Surrogate-model predictions

When Pm-3n Mo3Si(111) on Fm-3m SrF2(111) is calculated with surrogate r²SCAN+rVV10 (remark: this method failed a lab check: work of separation), the work of separation per unit area is 1.4 J m⁻².

When the orthorhombic RuAs₂(101)/cubic NaF(100) interface is calculated with surrogate r²SCAN+rVV10, the work of separation per unit area is 0.4 J m⁻².

We ran surrogate r²SCAN+rVV10 on a Sr(111) coating on ilmenite-structured MgTiO₃(101̄4) (remark: this method failed a lab check: a work of adhesion's change between two substrates) and found that its interface separation energy is 1.1 J m⁻².

We ran surrogate r²SCAN+rVV10 on the cubic NbC(100)/monoclinic Cu₆Sn₅(110) interface and found that its work of separation per unit area is 1.6 J m⁻².

When the cubic BAs(111)A/cubic C(111) interface is calculated with surrogate r²SCAN+rVV10, the work of separation per unit area is 5.1 J m⁻².

When the hexagonal Zr(101̄0)/monoclinic BiO₂(100) interface is calculated with surrogate r²SCAN+rVV10 (remark: this method failed a lab check: work of separation), the work of separation per unit area is 7.3 J m⁻².

When the face-centered cubic Pb(111)/orthorhombic V₃B₄(112) interface is calculated with surrogate r²SCAN+rVV10, the work of separation per unit area is 1.9 J m⁻².

We ran surrogate r²SCAN+rVV10 on the tetragonal Ba₄Sb₂O(001)/orthorhombic GeAsSe(001) interface and found that its work of separation per unit area is 0.5 J m⁻².